## Chevrel-phase Mo3Se4, neutral Se-site vacancy (VSe), Se-rich
ML-r2SCAN results
ΔE_f without atomic relaxation: 2.86 eV

## Ga3AlP4 [I-42m], neutral Al vacancy, Al-rich
ML-r2SCAN results
ΔE_f without atomic relaxation: 5.4 eV

## KPd2As4 [I4/mmm], neutral Pd-site vacancy (VPd), Pd-rich
ML-r2SCAN results
ΔE_f without atomic relaxation: 1.62 eV

## Mg2SiO4 [P21/c], neutral O-site vacancy (VO), O-rich
ML-r2SCAN results
ΔE_f without atomic relaxation: 6.8 eV

## Mg3Nb2O8 [Cmce], neutral O-site vacancy (VO), O-rich
ML-r2SCAN results
ΔE_f without atomic relaxation: 6.4 eV

## Eu4MgSc4In7 [Cm], neutral Sc-site vacancy (VSc), Sc-rich
ML-r2SCAN results
ΔE_f without atomic relaxation: 1.68 eV

## LaVO4 [I41/amd], neutral La vacancy, La-rich
ML-r2SCAN results
ΔE_f without atomic relaxation: 17.3 eV

## Mn2Zn2PtAu [P-1], neutral Pt-site vacancy (VPt), Pt-rich
ML-r2SCAN results
ΔE_f without atomic relaxation: 2.65 eV

## MgBAsO5 [P21/c], neutral O-site vacancy (VO), O-rich
ML-r2SCAN results
ΔE_f without atomic relaxation: 3.89 eV

## Y2W3O12 [Pbcn], neutral O-site vacancy (VO), O-rich
ML-r2SCAN results
ΔE_f without atomic relaxation: 6.1 eV

## Ag7TaSe6 [Pc], neutral Ag-site vacancy (VAg), Ag-rich
ML-r2SCAN results
ΔE_f without atomic relaxation: 0.73 eV

## ordered Ga0.5Al0.5P [R3m], neutral Al-site vacancy (VAl), Al-rich
ML-r2SCAN results
ΔE_f without atomic relaxation: 5.5 eV